Estimates for ideal, clean interfaces

compound & method & remark & result \\
\hline
I-42d CuAlSe2(101) on I-42d CuInS2(101) & ML-r²SCAN+rVV10 & - & work of interfacial separation 1.3 J/m2 \\
MnPd (110) grown on Mo2GaC (0001) & ML-r²SCAN+rVV10 & - & work of interfacial separation 4.2 J/m2 \\
SnS2 (0001) grown on Ag2GeS3 (100) & ML-r²SCAN+rVV10 & - & work of interfacial separation 0.3 J/m2 \\
Ti2N (110) grown on SrSi6N8 (110) & ML-r²SCAN+rVV10 & this method failed a lab check: work of separation & work of interfacial separation 4.4 J/m2 \\
Ag (110) grown on SrN6 (001) & ML-r²SCAN+rVV10 & this method failed a lab check: work of separation & work of interfacial separation 0.5 J/m2 \\
Bi (0001) grown on AgI (111)A & ML-r²SCAN+rVV10 & this method failed a lab check: work of separation & work of interfacial separation 0.4 J/m2 \\
BaCu2O2 (100) grown on AlGa3N4 (010) [wurtzite (11-20)] & ML-r²SCAN+rVV10 & - & work of interfacial separation 1.8 J/m2 \\
TaNi3 (010) grown on Al2Ge2O7 (100) & ML-r²SCAN+rVV10 & this method failed a lab check: work of separation & work of interfacial separation 2.3 J/m2 \\
LaGa2 (0001) grown on BaAgP (0001) & ML-r²SCAN+rVV10 & this method failed a lab check: work of separation & work of interfacial separation 1.1 J/m2 \\
Ta (110) on Sn-terminated SrSnO3 (010) & ML-r²SCAN+rVV10 & this method failed a lab check: a work of adhesion's change between two substrates & work of separation (WoS) 3.9 J/m2 \\
ZrSi (001) grown on PdAs2 (110) & ML-r²SCAN+rVV10 & - & work of interfacial separation 2.1 J/m2 \\
Y (0001) on WSi2 (110) & ML-r²SCAN+rVV10 & this method has passed no lab check, and failed one on pairs that react & work of separation (WoS) 3.3 J/m2 \\